Surrogate-model predictions

ML-predicted r²SCAN+rVV10 predicts that cubic HfO2 (110) on top of cubic Ca3BiN (110) has an interfacial work of separation of 1.26 J m⁻².
ML-predicted r²SCAN+rVV10 predicts that orthorhombic FeB (210) on top of orthorhombic PdSe2 (001) (remark: this method failed a lab check: work of separation) has an interfacial work of separation of 1.15 J m⁻².
ML-predicted r²SCAN+rVV10 predicts that Pm-3m CoGa(110) on Pnma GdScO3(100) (remark: this method failed a lab check: work of separation) has an interfacial work of separation of 1.24 J m⁻².
ML-predicted r²SCAN+rVV10 predicts that hexagonal NbSi2 (0001) on top of tetragonal In (101) has an interfacial work of separation of 1.84 J m⁻².
ML-predicted r²SCAN+rVV10 predicts that monoclinic NbSe3 (001) on top of cubic LaH2 (110) has an interfacial work of separation of 1.73 J m⁻².
ML-predicted r²SCAN+rVV10 predicts that Pm-3n Mo3Si(100) on P6/mmm AlB2(0001) has an interfacial work of separation of 3.78 J m⁻².
ML-predicted r²SCAN+rVV10 gives orthorhombic Cr3C (010) on top of tetragonal TaNi2 (001) an interfacial work of separation of 5.26 J m⁻².
ML-predicted r²SCAN+rVV10 gives orthorhombic NiSi (011) on top of orthorhombic Fe3C (010) an interfacial work of separation of 3.58 J m⁻².
ML-predicted r²SCAN+rVV10 gives P-3m1 CaMg2Bi2(0001) on Cmcm BaZnOS(011) an interfacial work of separation of 1 J m⁻².
ML-predicted r²SCAN+rVV10 gives Pm-3m HfRu(111) on Im-3m Nb(110) an interfacial work of separation of 4.56 J m⁻².
ML-predicted r²SCAN+rVV10 gives cubic Ac (100) on top of hexagonal Ti2GaN (0001) an interfacial work of separation of 2.51 J m⁻².
ML-predicted r²SCAN+rVV10 gives Fm-3m Co(100) on R-3c Ni3C(11-23) an interfacial work of separation of 4.72 J m⁻².